Approximate values from a learned model

[ML-r2SCAN meta-GGA] LiBe2AsH2 (space group P21/m): m_e* = 0.61 mₑ
[ML-r²SCAN+rVV10] C10H15ClN4SnSGa (space group P-1): m_e* = 6.2 mₑ
[ML-r2SCAN meta-GGA] orthorhombic AgScSnS₃ (space group Cmcm): m_e* = 0.65 mₑ
[ML-r2SCAN meta-GGA] orthorhombic Y₃InRh₄O₁₂ (space group Pmc2₁): m_e* = 1.83 mₑ
[ML-r2SCAN meta-GGA] rhombohedral SrHf(BO₃)₂ (space group R-3c): m_e* = 1.47 mₑ
[ML-r²SCAN+rVV10, without spin-orbit coupling, over all directions] cubic NaF (space group Pm-3m): m_e* = 0.54 mₑ
[ML-r²SCAN+rVV10] tetragonal AlI₂Cl (space group I-4m2): m_e* = 0.62 mₑ
[ML-r2SCAN meta-GGA] KCdHfF7 (space group Cmcm): m_e* = 0.66 mₑ
[ML-r2SCAN meta-GGA] trigonal ordered Ba₀.₁₂₅Ca₀.₈₇₅WO₄ (space group P3m1): m_e* = 6.6 mₑ
[ML-r²SCAN+rVV10] orthorhombic ordered Hg₀.₅Cd₀.₅S (space group Pmn2₁): m_e* = 0.093 mₑ
[ML-r2SCAN meta-GGA] monoclinic Li₃Lu₂ScS₆ (space group C2/m): m_e* = 0.57 mₑ
[ML-r²SCAN+U] rhombohedral Cu₄Si₃O₈ (space group R-3m): m_e* = 0.80 mₑ
[ML-r²SCAN+rVV10] orthorhombic AgSiO₃ (space group Pmma): m_e* = 3.4 mₑ
[ML-r²SCAN+rVV10] monoclinic Bi₄OTe₃IF₃ (space group C2/m): m_e* = 0.30 mₑ
[ML-r²SCAN+rVV10] SnGe4Se5 (space group Pnma): m_e* = 0.34 mₑ
[ML-r²SCAN+rVV10] K2RbMg3InBr12 (space group Pna21): m_e* = 0.81 mₑ
[ML-r²SCAN+rVV10] triclinic Pt₄Br₇F₉ (space group P1): m_e* = 2.61 mₑ
[ML-r²SCAN+rVV10] monoclinic Cs₂MgZr₂Se₆ (space group C2/m): m_e* = 0.83 mₑ
[ML-r²SCAN+rVV10] triclinic B₁₁H₁₀Se₄ (space group P-1): m_e* = 2.06 mₑ
[ML-r2SCAN meta-GGA] tetragonal Ba₈GdI₂F₁₇ (space group I4/m): m_e* = 16.8 mₑ
[ML-r²SCAN+rVV10] monoclinic MgLaAgSe₃ (space group P2₁/m): m_e* = 0.52 mₑ
[ML-r2SCAN meta-GGA] tetragonal K₅TeSe₂ (space group I4/m): m_e* = 0.45 mₑ
[ML-r2SCAN meta-GGA] trigonal Ba₈PtHf₇O₂₄ (space group P-3m1): m_e* = 1.68 mₑ
[ML-r2SCAN meta-GGA] cubic Rb₂TlRhF₆ (space group Fm-3m): m_e* = 1.53 mₑ